Throughout this document, values are a machine-learned model's estimates of what the named functional would produce, not calculations or measurements. Some random noise has been added.

Estimated interfacial segregation energy for one Zn atom in place of a host Si atom at the interface between HfIr₃ and SiGe(110) (remark: an idealized interface) (ML-estimated DFT (r2SCAN)): -0.6 eV.
We report the ML-estimated DFT (r2SCAN) interface segregation energy for Bi at a site normally held by Si at the buried interface of ScSi (CrB type)-covered Si(111) (remark: an idealized interface) as -1.44 eV.
System: interstitial Zr at an interface site in the CuTe/Si(001) stack (remark: an idealized interface); functional: ML-estimated DFT (r2SCAN); segregation energy (minimum dopant energy over interface sites minus its energy within the semiconductor): -3.29 eV.
In this work, the interfacial segregation energy (energy at the preferred interface site, taking the semiconductor interior as zero) for a single In atom replacing Si placed at the Ni₂Si (Co2Si type)-on-SiGe(001) interface (remark: an idealized interface) at the ML-estimated DFT (r2SCAN) level is about -0.6 eV.
This section concerns the As-on-Si substitution at the interface between V (bcc) and Si(110) (remark: an idealized interface), whose energy of segregation (dopant at the optimal interface site minus dopant in the semiconductor) in ML-estimated DFT (r2SCAN) is about -0.48 eV.
Property: segregation energy; system: the PdSn₄ (relaxed from COD 1536196)/Si(110) heterointerface hosting a single S atom replacing Si (remark: an idealized interface); ML-estimated DFT (r2SCAN) value: -2.4 eV.
